# Values estimated by a neural network for materials that may not exist

ML-r²SCAN predicts that rhombohedral CdAlPSe (R3m) has a largest longitudinal g of 22 mV m/N.
ML-r²SCAN gives rhombohedral LiTl$_3$Be$_3$(RbO$_3$)$_3$F$_4$ (R3m) a largest longitudinal g of 37 mV m/N.
ML-r²SCAN predicts that hexagonal Sm$_3$AgSiS$_7$ (P6$_3$) has a largest longitudinal g of 72 mV m/N.
ML-r²SCAN gives orthorhombic CsCaSiO$_4$F$_2$ (Pmc2$_1$) a largest longitudinal g of 47 mV m/N.
ML-r2SCAN+rVV10 and r2SCAN gives CaKSb (P63mc) a largest longitudinal g of 78 mV m/N.
ML-r²SCAN gives tetragonal SrGeAs$_2$ (I$\bar{4}$2d) a largest longitudinal g of 160 mV m/N.
ML-r²SCAN gives Tl2ZnB2O5 (C2) a largest longitudinal g of 53 mV m/N.
ML-r²SCAN predicts that CaZn3O4 (Fdd2) has a largest longitudinal g of 182 mV m/N.
ML-r²SCAN gives orthorhombic HgBeS$_2$ (Pmc2$_1$) a largest longitudinal g of 33 mV m/N.
ML-r²SCAN predicts that orthorhombic GaSiP (Fmm2) has a largest longitudinal g of 9 mV m/N.
ML-r²SCAN predicts that cubic Li$_4$(SO$_4$)Te (P2$_1$3) has a largest longitudinal g of 25 mV m/N.
ML-r²SCAN predicts that orthorhombic ZnBS$_2$I (Cmc2$_1$) has a largest longitudinal g of 32 mV m/N.
ML-r2SCAN+rVV10 and r2SCAN predicts that MgIn4P4Se (R3m) has a largest longitudinal g of 14 mV m/N.
ML-r²SCAN gives monoclinic ordered Sc$_{0.25}$Ga$_{0.75}$N (Cm) a largest longitudinal g of 48 mV m/N.
ML-r2SCAN+rVV10 and r2SCAN predicts that SbLuS3 (R3m) has a largest longitudinal g of 130 mV m/N.
ML-r2SCAN+U and HSE06 predicts that La3MoO7 (P212121) has a largest longitudinal g of 5 mV m/N.
ML-r²SCAN gives cubic Si$_3$P$_4$ (P$\bar{4}$3m) a largest longitudinal g of 14 mV m/N.
ML-r2SCAN+rVV10 and r2SCAN gives rhombohedral CdIn$_4$P$_4$S (R3m) a largest longitudinal g of 11 mV m/N.
ML-r2SCAN+rVV10 and r2SCAN gives Al3Cd3GaSb4S4 (I-4m2) a largest longitudinal g of 29 mV m/N.
ML-r2SCAN+rVV10 and r2SCAN predicts that tetragonal Sr$_4$P$_2$O (I4mm) has a largest longitudinal g of 75 mV m/N.
ML-r2SCAN+rVV10 and r2SCAN gives triclinic Se$_4$I$_2$O$_{15}$ (P1) a largest longitudinal g of 213 mV m/N.
ML-r2SCAN+rVV10 and r2SCAN predicts that KSrP (P-62m) has a largest longitudinal g of 30 mV m/N.
ML-r²SCAN predicts that monoclinic KAlSiS$_4$ (P2$_1$) has a largest longitudinal g of 106 mV m/N.
ML-r²SCAN gives rhombohedral Na$_3$AsO$_3$S (R3c) a largest longitudinal g of 91 mV m/N.
ML-r²SCAN gives Hf2Cu2AlBi (I-42d) a largest longitudinal g of 9 mV m/N.
ML-r2SCAN+rVV10 and r2SCAN predicts that orthorhombic FePt$_{15}$Se$_{16}$ (Fmm2) has a largest longitudinal g of 21 mV m/N.
ML-r²SCAN predicts that tetragonal MgBeSn$_2$As$_4$ (I$\bar{4}$) has a largest longitudinal g of 5 mV m/N.
ML-r2SCAN+U and HSE06 gives orthorhombic Y$_3$MoO$_7$ (C222$_1$) a largest longitudinal g of 2 mV m/N.
ML-r²SCAN predicts that tetragonal Zn$_3$P$_2$S$_8$ (P$\bar{4}$n2) has a largest longitudinal g of 5 mV m/N.
ML-r²SCAN gives orthorhombic Cu$_3$TaTe$_2$S$_2$ (Cmm2) a largest longitudinal g of 57 mV m/N.
ML-r2SCAN+rVV10 and r2SCAN gives monoclinic Cu$_2$HgSiTe$_3$Se (Cm) a largest longitudinal g of 37 mV m/N.